Estimates, from a fitted model

# ML-estimated band-gap energy [eV]; ML-estimated Debye θ [K]
ScAg1.75Sb5.75Se10.56S0.44 | 0.9, 182
MoTe1.14Se0.86 | 1.2, 226
Hf6Cu6H12O24 | 3.0, 417
KCeGeS4 | 2.6, 229
RbCa0.08Zn0.92CO3F | 6.2, 344
TlCrSe1.94Te0.06 | 0.51, 191
Dy0.08Lu0.92VO4 | 3.7, 407
Cs3Bi1.58Sb0.42Cl9 (P321) | 2.9, 141
Be0.5Cu0.5F2 | 4.5, 402
Si9Se2 | 1.2, 411
Sr2As2O5 | 3.8, 308
Ba2Sr2MgSe2O2 | 2.9, 237
CsLaSe4Ge | 2.5, 159
Ba6Os2ON6 | 0.41, 218
Ba1.99Ag0.01CuO3 | 1.3, 331
Rb2Sn1.98Pb0.02Hg3S8 | 2.5, 155
AlP0.3As0.7 | 2.2, 420
Nb2PdS5.99Se0.01 | 0.8, 268
AgInGeTe4 | 0.8, 164
Ca5GeN4 | 1.6, 448
Mg1.4Cd0.6SnTe2S2 | 1.6, 203
Mg4BeS5 | 4.9, 479
Cu3Gd2(PS4)4 | 2.3, 263
Ag2BaSn0.4Si0.6S4 | 2.2, 213
C5H7BrO2Ba0.75Pd0.25 | 2.9, 228
Sr2ScGaS5 (Cmc2_1) | 2.9, 314
Hg0.98Cd0.02S | 1.6, 145
SbSeF | 2.0, 180
Pr0.08Nd3.92Si3O12 | 6.2, 458
BaBiS2F (P4/nmm) | 1.1, 211
Sr3SiSe5 (Pnma) | 3.0, 225
Na0.5AgSnTl0.5Te3 | 0.52, 139